# Learned estimates of DFT results for materials that may not exist (not calculations)

With ML-r2SCAN+rVV10, we obtain for R-3 CaMgC2O6(10-14) on F-43m CdSe(110) (remark: this method failed a lab check) an interface separation energy of 0.39 J/m².
Calculations on I4mm Pb2ZrTiO6(100) [perovskite (110)] on Fm-3m MgSe(100) with ML-r2SCAN+rVV10 (remark: this method failed a lab check) yield an interface separation energy of 1.23 J/m².